Predictions of a model fitted to DFT for real and hypothetical materials.

We ran ML-r2SCAN on BaRa7Na8V8O32 (#156) and found that its conduction-band effective mass is 11.3 m0. We ran ML-r2SCAN+rVV10 with HSE06 band edges on a missing S atom (VS) in thallium zinc sulfide Tl2Zn3S4 (#72) (optimal growth conditions for forming the defect) (remark: further charges may be stable) and found that its defect formation energy E^f for a mid-gap Fermi level is 1.52 eV. We ran ML-HSE06 on the Ca-Mg-Ti compound Ca5MgTi3 (#187) and found that its estimated bandgap energy is 0.00 eV. We ran ML-r2SCAN+rVV10 with HSE06 band edges on interstitial S in MnInCrS4 (Imma) (in the growth that favours it most) (remark: further charges may be stable) and found that its defect formation energy E^f for a mid-gap Fermi level is 1.79 eV. When the potassium rubidium aluminum phosphide K3Rb6AlP4 (#216) is calculated with ML-r2SCAN+rVV10, the bulk modulus is 21.3 GPa. We ran ML-r2SCAN with HSE06 band edges on Ni3Sb on InGaP2(110) (remark: this method failed a lab check) and found that its n-type barrier height is 0.84 eV. When amorphous ZnO-HfO2-Ta2O5 (molar ratio 81.7:13.6:4.7) is calculated with ML-r2SCAN+rVV10 (remark: a learned potential made the glass), the volumetric mass density is 6.64 g/cm3. When P-4m2 InGaP2(100) [zincblende (110)] on F-43m GaP(110) is calculated with ML-r2SCAN+rVV10 with HSE06 band edges, the valence band step from GaP to InGaP2 is 0.12 eV. We ran ML-r2SCAN+rVV10 on amorphous Te45Si38Ga17 (remark: a learned potential made the glass) and found that its Young's modulus is 36.7 GPa. We ran ML-evGW0 on C14H4N4F6 (P-1) and found that its estimated bandgap energy is 4.87 eV. We ran ML-HSE06 on HfSi15C16 (#156) and found that its estimated bandgap energy is 2.40 eV. We ran ML-r2SCAN+D3 on amorphous Se69Si19Sb12 (remark: a learned potential made the glass) and found that its estimated Eg excluding tail states is 1.75 eV. We ran ML-HSE06 on the Hf self-interstitial (Hf_{i}) in nickel hafnium oxide Ni2HfO4 (#55) (remark: further charges may be stable) and found that its transition level ε(0/+1) measured from the VBM is 3.55 eV. When the (110) surface of lithium tantalum oxide Li5TaO5 (#12) (from the bulk band edges) is calculated with ML-HSE06, the IP is 6.53 eV. When Pd_{i} diffusion in palladium telluride Pd3Te2 (#155) (path: the easiest) is calculated with ML-r2SCAN on a learned potential's paths, the activation energy for migration is 0.51 eV. We ran ML-r2SCAN on the scandium niobium manganese boride Sc2NbMn5B2 (#127) and found that its E_form is -0.25 eV/atom. We ran ML-RPBE on YBi12Ge6O14Se6(210) surface (#99) and found that its E_ads of CO (RPBE) is -0.44 eV. When amorphous Al2O3-BaO-La2O3-ZrO2 (molar ratio 19.3:37.2:18.6:24.8) is calculated with ML-r2SCAN with HSE06's shift (remark: a learned potential made the glass; this method failed a lab check), the estimated E_Tauc is 5.21 eV. When a neutral Pt vacancy in LaPt3As (I4mm) (Pt-rich) is calculated with ML-r2SCAN, the formation enthalpy is 0.68 eV. When NaReSiN2O10 (#11) is calculated with an ML model of an optimally tuned hybrid, the estimated bandgap energy is 6.11 eV. When amorphous Sb75La25 oxide is calculated with an ML model of a learned potential, the volumetric mass density is 4.93 g/cm3. When the zinc palladium oxide Zn2PdO4 (#19) is calculated with ML-HSE06, the estimated bandgap energy is 2.57 eV. We ran ML-r2SCAN0 on Na6H5F (#12) (remark: without LO-TO splitting) and found that its top zone-centre optical mode is 1020 cm^-1. When the (001) surface of iron monostannide (FeSn) (#129) is calculated with ML-RPBE, the S adsorption energy (RPBE) is -0.46 eV. We ran ML-r2SCAN+rVV10 on the (100) surface of Cs2BaCdSb2 (Cm) and found that its IP is 1.94 eV. When S_{i} diffusion in barium monosulfide (BaS) (#1) (path: the easiest) is calculated with ML-r2SCAN+rVV10 on a learned potential's paths, the activation energy for migration is 0.42 eV. When the lithium beryllium nitride LiBe7N5 (#194) is calculated with ML-r2SCAN, the direction-averaged phonon thermal conductivity of the isotopically pure crystal at 300 K from the Boltzmann transport equation with r2SCAN is 21.6 W/(m·K). We ran an ML model of a learned potential on amorphous P53Se39Ge8 and found that its volumetric mass density is 3.57 g/cm3. We ran ML-r2SCAN+rVV10 on amorphous SnO2-ZnO-Al2O3 (molar ratio 72.8:24.6:2.6) (remark: a learned potential made the glass) and found that its Young's modulus is 124 GPa. We ran ML-r2SCAN on the Ca-Cu compound CaCu3 (#166) and found that its bulk modulus is 81 GPa. When the calcium cobalt sulfide Ca3Co2S3 (#2) is calculated with ML-r2SCAN, the shear modulus G is 35.7 GPa. We ran ML-G0W0 with spin-orbit coupling on Hg(C5H3N6)2·2H2O (#14) and found that its estimated bandgap energy is 5.23 eV.